Surrogate-model predictions

{"compound": "Fm3̄m ThN (111)/Pna2₁ CdP₂ (100) stack", "method": "ML-predicted r2SCAN+rVV10", "remark": "this method failed a lab check: work of separation", "work of separation [J/m²]": 1.83}
{"compound": "C2/m NbSb₂ (201̄)/Cmcm CrB (010) stack", "method": "ML-predicted r2SCAN+rVV10", "work of separation [J/m²]": 3}
{"compound": "Fm3̄m Cu (111)/Fm3̄m SrCl₂ (110) stack", "method": "ML-predicted r2SCAN+rVV10", "remark": "this method failed a lab check: work of separation", "work of separation [J/m²]": 0.46}
{"compound": "Fm-3m AgCl(110) on I-42m Cu2ZnGeS4(001)", "method": "ML-predicted r2SCAN+rVV10", "work of separation [J/m²]": 0.67}
{"compound": "Fm-3m Ag(110) on F-43m ZnTe(110)", "method": "ML-predicted r2SCAN+rVV10", "remark": "this method failed a lab check: work of separation", "work of separation [J/m²]": 0.82}
{"compound": "I41/amd Mo2N(001) on Cmcm Zr3AlN(001)", "method": "ML-predicted r2SCAN+rVV10", "work of separation [J/m²]": 3.45}
{"compound": "I4/mmm Ba₂ZrO₄ (001)/Fm3̄m HfO₂ (111) stack", "method": "ML-predicted r2SCAN+rVV10", "work of separation [J/m²]": 0.61}
{"compound": "Fm3̄m ScSe (100)/P4̄m2 AlGaAs₂ (001) [zincblende (100)] stack", "method": "ML-predicted r2SCAN+rVV10", "remark": "this method failed a lab check: work of separation", "work of separation [J/m²]": 1.17}